{"compound": "monolayer MoSSe (S side down) in contact with Au (111)", "method": "ML-r2SCAN+rVV10 with HSE06 band edges", "remark": "this method failed a lab check", "Schottky barrier height for electrons [eV]": 0.44}